Machine-learning estimates, not calculations

We ran ML-r2SCAN+rVV10 on a barium sulfide (100)/TaRuSb(110) junction and found that its interfacial work of separation is 1 J/m^2.
When R32 Ni3Se2(01-12) on Fm-3m Rb2SnCl6(110) is calculated with ML-r2SCAN+rVV10 (remark: this method failed a lab check: work of separation), the interfacial work of separation is 0.2 J/m^2.
We ran ML-r2SCAN+rVV10 on a ScAlN2(100) [wurtzite (11-20)]/Ba3As2O8(0001) junction and found that its interfacial work of separation is 0.9 J/m^2.
When Fm-3m Cs2SnCl6(100) on Fm-3m SnTe(100) is calculated with ML-r2SCAN+rVV10, the interfacial work of separation is 0.2 J/m^2.
When a NbGa3(112)/lutetium monosulfide (100) junction is calculated with ML-r2SCAN+rVV10, the interfacial work of separation is 2 J/m^2.
When a bismuth ruthenate (111)/Bi4Se3(0001) junction is calculated with ML-r2SCAN+rVV10, the interfacial work of separation is 0.7 J/m^2.
We ran ML-r2SCAN+rVV10 on a tantalum borate (110)/Ba3In2O6(001) junction and found that its interfacial work of separation is 1 J/m^2.
When a vanadium(110)/Nb3Te(110) junction is calculated with ML-r2SCAN+rVV10, the interfacial work of separation is 4.9 J/m^2.
When a MgPd(110)/gallium antimonide (111)A junction is calculated with ML-r2SCAN+rVV10 (remark: this method failed a lab check: work of separation), the interfacial work of separation is 1.4 J/m^2.
When a Zr5Al3C(10-10)/potassium iodide (110) junction is calculated with ML-r2SCAN+rVV10 (remark: this method failed a lab check: work of separation), the interfacial work of separation is 0.5 J/m^2.
When an indium monotelluride (111)/dysprosium oxytelluride (103) junction is calculated with ML-r2SCAN+rVV10 (remark: this method failed a lab check: work of separation), the interfacial work of separation is 0.6 J/m^2.
We ran ML-r2SCAN+rVV10 on a cesium bromide (100)/indium phosphide (110) junction and found that its interfacial work of separation is 0.4 J/m^2.